Neural-network predictions for possibly hypothetical materials (not first-principles results).

## monoclinic RbAsF4 (space group P2_1)
ML-r²SCAN results
vibrational contribution to the free energy at 50 K: 41.2 meV per atom

## orthorhombic Ti4Mn6V5Se12O18 (space group Pnnm)
ML-r²SCAN+U and HSE06 results
n_max − n_min: 0.412

## orthorhombic Ca3ZnGe2 (space group Ibam)
ML-r²SCAN results
vibrational contribution to the free energy at 1000 K: -429 meV per atom

## tetragonal FeCoIn2 (space group P4/mmm)
ML-r²SCAN results
interband ε_2 averaged over 800–2500 nm: 29.3

## Cs2CaGeO4 (space group I-42m)
ML-r²SCAN results
energy harvesting figure of merit in the optimum orientation: 1.19 GPa

## hexagonal Al20Fe11Si4W3 (space group P6_3/mcm)
ML-r²SCAN results
width of the hyperbolic frequency range: 0.000 eV

## rhombohedral CaAl6Si2 (space group R-3m)
ML-r²SCAN results
magnetic moment per atom: 0.000 μB per atom

## tetragonal Ta4ZrMn (space group P4/mmm)
ML-r²SCAN results
visible light transmittance of a 10 nm film: 18.5 %

## orthorhombic Ni2SnS4 (space group Imma)
ML-r²SCAN results
elastic tensor component C13: 59 GPa

## cubic EuOs4Sb12 (space group Im-3)
ML-r²SCAN results
interband imaginary permittivity ε″ at 1.25 eV: 6.9

## rhombohedral Li2MoO4 (space group R-3)
ML-r²SCAN results
effective hole mass along the crystallographic c axis: 10.2 m_0

## monoclinic TlPaTiO5 (space group C2/c)
ML-r²SCAN shifted to the HSE06 gap results
photon energy at which the direct absorption coefficient reaches 1 μm⁻¹: 4.76 eV

## Ba8Al9Hg4Ge3Pd16 (space group P-4m2)
ML-r²SCAN results
elastic tensor component C13: 56 GPa

## trigonal TlSi24As8 (space group P-3m1)
ML-r²SCAN results
dip reflectance: 30.9 %

## tetragonal Na5Co2Te5 (space group I4mm)
ML-r²SCAN results
inverse volume compressibility: 25 GPa

## C14H17As3O3 (space group P-1)
ML-r²SCAN+rVV10 results
cohesive energy of the solid: 4.62 eV atom⁻¹

## SrGeOSe (space group Pbcm)
ML-r²SCAN with spin–orbit coupling results
linear-in-k valence-band spin-splitting parameter: 0.0000 eV Å

## orthorhombic CaMg6Ge6 (space group Immm)
ML-r²SCAN results
reflectivity for light of wavelength 450 nm: 57.1 %

## AsBaO3 (space group Pnma)
ML-r²SCAN results
conduction-band polaron binding energy: 202 meV

## orthorhombic NiGeTe2 (space group Pmna)
ML-HSE06 results
mean atomic volume: 24.5 A^3/atom

## rhombohedral Sr3P2 (space group R-3c)
ML-HSE06 results
bandgap calculated with spin–orbit coupling (SOC): 1.70 eV

## cubic NpNiBi (space group F-43m)
ML-r²SCAN results
ρ: 11.9 g/cc

## orthorhombic Ga5As3Se3 (space group Pmm2), T = 300 K
ML-r²SCAN+rVV10 results
phonon frequency at which cumulative κ_lat reaches 90% of the total: 103 cm-1

## orthorhombic GaPdAu (space group Cmcm)
ML-r²SCAN results
elastic tensor component C33: 186 GPa